Rough figures, taken from calculations and perturbed at random.

With approximate PBE0, the ε(0/+) − E$_{v}$ for F on O's site next to La on Hf's site in HfSiO4 (I41/amd) is 0.06 eV.
This section concerns tin incorporated on aluminum, gallium or indium sites at the interface between In$_{0.5}$Al$_{0.5}$P and the In$_{0.5}$Ga$_{0.5}$P(001) substrate (at a coverage of 1.55 × 10¹⁴ atoms cm⁻²), whose ΔE$_{seg}$ (In$_{0.5}$Ga$_{0.5}$P bulk → interface) in approximate HSE06 is 0.04 eV.
In approximate HSE06, the migration energy in the (1 0 0) plane associated with interstitial F (F$_\text{i}$) diffusion in monoclinic ZrO$_{2}$ (P2$_{1}$/c, 1- charge state) (remark: The lowest form's or the saddle's largest moves, in the smaller cell and then in HSE06, add up to over 0.8 Å, so HSE06's value is less sure) is 1.23 eV.
In the approximate r2SCAN+rVV10 with HSE06 band edges description of orthorhombic BeSiN$_{2}$ (010) on top of cubic Mg$_{2}$Ge (111), the conduction-band edge of BeSiN$_{2}$ above that of Mg$_{2}$Ge is 3.06 eV.
Turning to interstitial S (S$_\text{i}$) diffusion in ordered zinc-blende Si$_{0.5}$Ge$_{0.5}$ (F$\bar{4}$3m, neutral charge state) (remark: The program warned of excitonic_instability at the lowest form or on the highest hop, so an electronic state may not be the lowest; At the highest saddle the closed shell isn't the lowest electronic state), the approximate HSE06 migration barrier for 3D percolation amounts to about 1.95 eV.
What does approximate HSE06 give for the pairing energy for Fermi energy at the conduction band edge (isolated defects minus complex) of Al on Si's site next to C on N's site in Si2N2O (Cmc21)? -1.47 eV.
The approximate r²SCAN prediction for the pairing energy for (La$_\text{Hf}$–Y$_\text{Hf}$)$^{-}$ formed from La$_\text{Hf}^{0}$ + Y$_\text{Hf}^{-}$ (isolated defects minus complex) of the La–Y complex (La$_\text{Hf}$–Y$_\text{Hf}$) in hafnon (HfSiO$_{4}$) is about 0.19 eV.
Approximate r2SCAN+rVV10 with HSE06 band edges predicts the conduction-band edge of BaPdS$_{2}$ above that of Si for orthorhombic BaPdS$_{2}$ (010) on top of cubic Si (111) to be about -0.69 eV.
The predicted metastable E$_{c}$ − ε(3-/2-) for Ge on Y's site next to interstitial H in cubic Y2O3 (Ia-3), using approximate HSE06, is about 0.33 eV.
The ΔE$_{seg}$ (GaSb bulk → interface) that approximate r²SCAN assigns to substitutional N on the Sb site at the InAs/GaSb(001) interface (at a coverage of 1.33 × 10¹⁴ atoms cm⁻²) is -0.30 eV.
For the ΔE for impurity transfer (bulk Si → bulk Si$_{0.75}$Ge$_{0.25}$) of Sn substituting for Ge or Si at the Si$_{0.75}$Ge$_{0.25}$/Si(110) heterointerface (at a coverage of 1.19 × 10¹⁴ atoms cm⁻²) (remark: the alloy is an ordered stand-in), approximate HSE06 yields about -0.1 eV.
Q: What is the approximate r2SCAN (Ansatz, on a learned potential's structure, mesh ang: 32) segregation energy per defect for the Cu Σ7(123) GB with interstitial C at site 1 and substitutional C at the compressed site? A: about -1.30 eV.
For reference, the approximate HSE06 E$_{c}$ − ε(2-/0) for As on Si's site next to interstitial F in alpha-quartz SiO2 (P3221) (remark: the host may rearrange around As_Si–F_i(-2)) is 1.95 eV.
